ML-DFT-r2SCAN predicts that Sr8SnPd4O18 [P-42m] has a CBM effective mass of 1.76 m0.
ML-DFT-r2SCAN predicts that Cs3K2IO6 [C2/m] has a CBM effective mass of 0.52 m0.
ML-r2SCAN+rVV10 predicts that NbTeBr3 [P2/c] has a CBM effective mass of 1.73 m0.
ML-r2SCAN+rVV10 gives Mn2Tl6I5Cl5 [P1] a CBM effective mass of 1.67 m0.
ML-DFT-r2SCAN gives Li4Zr3S8 [R-3m] a CBM effective mass of 0.63 m0.
ML-DFT-r2SCAN predicts that Eu(NH3)(BH4)2 [Pnma] has a CBM effective mass of 0.97 m0.
ML-DFT-r2SCAN gives KZnInF6 [C2/m] a CBM effective mass of 0.62 m0.
ML-r2SCAN+rVV10 gives SrBi2S4 [R-3m] a CBM effective mass of 0.35 m0.
ML-DFT-r2SCAN gives In2Bi4Pb3O15 [P21] a CBM effective mass of 0.89 m0.
ML-r2SCAN+rVV10 gives Na6V2In6Sb3Se20 [P-1] a CBM effective mass of 2.71 m0.
ML-DFT-r2SCAN gives Ag3TaTe4 [P-43m] a CBM effective mass of 1.29 m0.
ML-DFT-r2SCAN gives potassium neodymium tetraphosphate (KNdP4O12) [C2/c] a CBM effective mass of 0.54 m0.
ML-r2SCAN+rVV10 predicts that RbTbTe2 [R-3m] has a CBM effective mass of 0.47 m0.
ML-DFT-r2SCAN gives MgZnPF [P-1] a CBM effective mass of 0.33 m0.
ML-r2SCAN+rVV10 predicts that C13H16AgBrO2 [P-1] has a CBM effective mass of 5.3 m0.
ML-r2SCAN+rVV10 gives InAl7Sb8 [Pmn21] a CBM effective mass of 0.33 m0.